Machine-learning estimates, not calculations

Formula & Functional & Remark & Ideal work of separation (W$_{sep}$) [J/m^2] \\
\hline
Fm-3m ThN(110) on F-43m AlSb(100) & estimated r2SCAN+rVV10 & this method failed a lab check: work of separation & 1.99 \\
TmAu(110)/CsICl$_2$(11-20) & estimated r2SCAN+rVV10 & this method failed a lab check: work of separation & 1.77 \\
Cr$_5$B$_3$(001)/Co$_2$AlSi$_2$(01-11) & estimated r2SCAN+rVV10 & - & 5.06 \\
Ti$_2$AlC(0001)/NbIr(100) & estimated r2SCAN+rVV10 & - & 5.37 \\
ThCl$_4$(001)/CuGaO$_2$(01-12) & estimated r2SCAN+rVV10 & - & 0.64 \\
Mg(10-11)/LaSe(100) & estimated r2SCAN+rVV10 & - & 0.85 \\
hexagonal Co(10-11)/MgAu(110) & estimated r2SCAN+rVV10 & - & 2.89 \\
Zr$_5$Te$_4$(110)/cubic TaN(100) & estimated r2SCAN+rVV10 & - & 1.31 \\
Al(100)/SrY$_2$O$_4$(001) & estimated r2SCAN+rVV10 & this method failed a lab check: work of separation & 1.3 \\
I4/mmm ZrAl3(001) on P63/mmc Ti(0001) & estimated r2SCAN+rVV10 & - & 4.06 \\
PtCoO$_2$(0001)/GaSb(111)A & estimated r2SCAN+rVV10 & this method failed a lab check: work of separation & 3.6 \\
BaSiF$_6$(10-10)/SiO$_2$(001) [I-42d] & estimated r2SCAN+rVV10 & - & 0.78 \\
ZnTe(100)/BaSnO$_3$(110) & estimated r2SCAN+rVV10 & - & 0.92 \\
F-43m TmNiSb(100) on Fm-3m KCl(100) & estimated r2SCAN+rVV10 & - & 0.73 \\
Ta$_2$Si(112)/VTc(110) & estimated r2SCAN+rVV10 & - & 4.75 \\
Y$_2$C$_3$(110)/Ir(110) & estimated r2SCAN+rVV10 & - & 3.78 \\
Y$_3$Ge$_4$(001)/Ir$_3$Si(110) & estimated r2SCAN+rVV10 & - & 4.2 \\
R-3m Y2C(0001) on P21/c Pt5Se4(001) & estimated r2SCAN+rVV10 & - & 2.92 \\
Mg(10-10)/Sr$_2$Ge(100) & estimated r2SCAN+rVV10 & this method failed a lab check: work of separation & 0.9 \\
Ti$_2$GaN(0001)/Cu$_2$SiSe$_3$(010) & estimated r2SCAN+rVV10 & this method failed a lab check: work of separation & 3.41 \\
PtGe$_2$(010)/VB$_2$(10-12) & estimated r2SCAN+rVV10 & - & 3.48 \\
Er(0001)/Ta(110) & estimated r2SCAN+rVV10 & - & 3.43 \\
ZrTe$_3$(001)/ThRh$_3$(100) & estimated r2SCAN+rVV10 & - & 2.45 \\
Zn(0001)/TaTe$_2$(20-1) & estimated r2SCAN+rVV10 & - & 0.66 \\